These calculated values have been blurred a little, so none is exact.

Within approximate r2SCAN+rVV10 with HSE06 band edges, the conduction offset (film less substrate) for cubic InP(110) on high-temperature BaSiO₃(001) comes to about -2.61 eV.
In approximate r2SCAN+rVV10 with HSE06 band edges, the conduction offset (film less substrate) associated with C2/c SrGeO3(10-1) on R-3m YOF(0001) is about -2.2 eV.
For reference, the approximate r2SCAN+rVV10 with HSE06 band edges conduction offset (film less substrate) for cubic VFeSb(110) on cubic Ca₃SnO(110) is about 0.2 eV.
For a system consisting of P-31m PbSb2O6(10-12) on Ibam SiS2(110), the approximate r2SCAN+rVV10 with HSE06 band edges conduction offset (film less substrate) is -0.3 eV.
For cubic KMnF₃(100) on orthorhombic perovskite BaTiO₃(100), the conduction offset (film less substrate) expected from approximate r2SCAN+rVV10 with HSE06 band edges is 2.4 eV.
Evaluating the conduction offset (film less substrate) for InSe(0001) [P6₃/mmc] on tetragonal AlGaAs₂(100) [zincblende (110)] with approximate r2SCAN+rVV10 with HSE06 band edges gives about -1.0 eV.
Method: approximate r2SCAN+rVV10 with HSE06 band edges; property: conduction offset (film less substrate); structure: NaCl-type NdN(100) on ReO3-type ScF₃(100) (remark: 4f levels left out); value: about -0.9 eV.
